These calculated values have been blurred a little, so none is exact

Compound & Symmetry & System & Method & Remark & Result \\
\hline
ZnTe & F-43m & Cr migration by the interstitial mechanism, zinc-blende, charge +1, unpaired electrons: 5 & approximate HSE06 & - & activation energy for migration (in all three dimensions) 0.02 eV \\
GaP & - & N_P–V_P pair in charge state +1, zinc-blende & approximate r2SCAN & At the lowest form or the saddle a carrier is only weakly bound, and spreads over much of the supercell & activation energy for migration (in all three dimensions) 2.28 eV \\
β-Ga2O3 & - & Sb interstitial with charge +5 & approximate r2SCAN & r2SCAN's barrier changed by +0.42 eV from the smaller supercell to the larger, so it may not be converged in the cell's size; In r2SCAN a form with the displaced host atom further from the guest, or the host further rearranged, lies up to 0.7 eV below the lowest compact form; The r2SCAN search in 90 sites also met a path whose top is at only about 1.3 eV & rate-limiting migration barrier (along [0 0 1]) 1.55 eV \\
SiO2 & - & +2 state of interstitial Ca atoms, α-quartz & approximate HSE06 & - & activation energy for migration (along [0 0 1]) 0.35 eV \\
cubic BN & - & interstitially diffusing Fe with charge +2 & approximate r2SCAN & At the highest saddle the closed shell isn't the lowest electronic state & migration barrier (in all three dimensions) 3.9 eV \\
TaC & Fm-3m & manganese hopping via vacancies, rock-salt, on Ta's site, paired with a vacancy of Ta & approximate r2SCAN & The lowest form has the vacancy as far from the guest as the definition allows, so they may repel, and be kept together only by the definition & migration barrier (in all three dimensions) 4.77 eV \\
Y2O3 & - & Fe substituting Y and migrating via a Y vacancy in the -3 charge state, bixbyite, unpaired electrons: 5 & approximate r2SCAN & - & hopping barrier for long-range diffusion (in all three dimensions) 2.09 eV \\
TiO2 & I41/amd & interstitial Sn atoms with charge +4, anatase & approximate r2SCAN & In r2SCAN a form with the displaced host atom further from the guest, or the host further rearranged, lies up to 0.2 eV below the lowest compact form & migration enthalpy (in all three dimensions) 1.65 eV \\
GaAs & F-43m & +2 state of interstitial Ta, zinc-blende, unpaired electrons: 3 & approximate r2SCAN & If the spin changes on the way, to 1 unpaired electrons, the barrier in r2SCAN could be as low as 1.73 eV & migration enthalpy (in all three dimensions) 1.91 eV \\
SnO2 & P42/mnm & Fe(i) [+2], rutile, unpaired electrons: 4 & approximate r2SCAN & In r2SCAN, at the highest saddle, a mostly filled level lies 0.29 eV above the host's conduction edge, so with that method's gap the defect may not hold this charge there & migration barrier (along [0 0 1]) 0.24 eV \\
Ru & - & interstitial H, hcp & approximate r2SCAN & - & kinetic barrier to long-range diffusion (along [0 0 1]) 0.36 eV \\
ZnS & F-43m & +1 state of interstitially diffusing Sb, zinc-blende & approximate r2SCAN & - & long-range migration barrier (in all three dimensions) 0.44 eV \\
YOF & R-3m & N on interstitial sites [-3], rhombohedral & approximate HSE06 & In r2SCAN a form with the displaced host atom further from the guest, or the host further rearranged, lies up to 0.5 eV below the lowest compact form; In r2SCAN the search met a form with two or more host atoms on other elements' sites, 1.3 eV under the path's top & diffusion barrier (within the (0 0 1) plane) 2.5 eV \\
HfO2 & - & -5 state of In substituting Hf and migrating via a Hf vacancy, monoclinic & approximate r2SCAN & The guest and the vacancy have formal charges of one sign, so they may repel, and be kept together only by the definition & long-range migration barrier (along [0 0 1]) 2.83 eV \\
AlN & - & Au in interstitial configuration, q = +1, wurtzite & approximate HSE06 & - & migration barrier (within the (0 0 1) plane) 0.71 eV \\
LiTaO3 & R3c & migration of interstitial titanium, rhombohedral, charge +4 & approximate r2SCAN & - & long-range migration barrier (in all three dimensions) 2.85 eV \\
TiC & Fm-3m & substitutional Re on the Ti sublattice diffusing with a Ti vacancy, rock-salt & approximate r2SCAN & The search reached its limit of time before it had tried every likely hop, so a lower path is likelier than usual; The C atoms round a vacancy of Ti can bond to each other in many ways, of which a search meets only some & migration barrier (in all three dimensions) 4.93 eV \\
wurtzite GaN & - & La_Ga–V_Ga complex with charge -3 & approximate r2SCAN & - & energy barrier for diffusion (excluding formation) (within the (0 0 1) plane) 2.71 eV \\
WSe2 & P63/mmc & migration of interstitial fluorine, bulk 2H, charge -1 & approximate r2SCAN & r2SCAN's barrier changed by -0.10 eV from the smaller supercell to the larger, so it may not be converged in the cell's size & energy barrier for diffusion (excluding formation) (within the (0 0 1) plane) 2.01 eV \\
SiC & P63mc & interstitial Na atom in charge state +1, 4H & approximate r2SCAN & - & hopping barrier for long-range diffusion (within the (0 0 1) plane) 2.98 eV \\
HfSiO4 & I41/amd & Ni atom at an interstitial site, q = 0, zircon-type & approximate r2SCAN & - & long-range migration barrier (along [0 0 1]) 0.11 eV \\
CaF2 & Fm-3m & +1 state of the Ru interstitial, fluorite-type, unpaired electrons: 3 & approximate r2SCAN & 1 of the search's elastic bands or relaxations gave no result, which could hide a lower path; r2SCAN's barrier changed by -0.36 eV from the smaller supercell to the larger, so it may not be converged in the cell's size & hopping barrier for long-range diffusion (in all three dimensions) 3.01 eV \\
SrTiO3 & - & interstitial Mn atom, q = +2, tetragonal, unpaired electrons: 3 & approximate r2SCAN & If the spin changes on the way, to 5 unpaired electrons, the barrier in r2SCAN in the smaller cell could be as low as 1.53 eV & migration energy (in all three dimensions) 1.41 eV \\